ML estimates for possibly hypothetical materials (not simulated directly):

When FeScTaO<sub>5</sub> in P-1 (temperature: 300) is calculated with ML-r²SCAN, the directionally averaged lattice thermal conductivity κ<sub>l</sub> at 300 K for a monoisotopic composition (Peierls–Boltzmann equation, r2SCAN) is 4.1 W m-1 K-1. We ran ML-r²SCAN on CdZn<sub>2</sub>O<sub>3</sub> in Cmc2<sub>1</sub> (temperature: 300) and found that its directionally averaged lattice thermal conductivity κ<sub>l</sub> at 300 K for a monoisotopic composition (Peierls–Boltzmann equation, r2SCAN) is 11.6 W m-1 K-1.